Estimated by a model fitted to DFT

Within surrogate hybrid DFT (HSE06), the N-vacancy pair (N_i–V_Hf) in baddeleyite-type HfO2 (remark: shallow levels aren't counted) is found to have a (-3/-5) level's depth below the conduction band minimum of 1.44 eV.
Within ML-hybrid DFT (HSE06), the Cu-O pair (Cu_i–O_C) in 4H-SiC is found to have a binding energy E_b (O_C^{×} + Cu_i^{×} ⇌ (O_C–Cu_i)^{×}, isolated defects minus complex) of 1.71 eV.
I on O's site next to Zn on Al's site in α-Al2O3 in R-3c was studied in ML-estimated hybrid DFT (HSE06) (remark: shallow levels aren't counted), where its (+2/+1) level relative to the valence band maximum equals 0.98 eV.
The Cl-C pair (Cl_i–C_O) in m-ZrO2 was studied in surrogate hybrid DFT (HSE06) (remark: shallow levels aren't counted), where its (+6/+5) level relative to the valence band maximum equals 1.77 eV.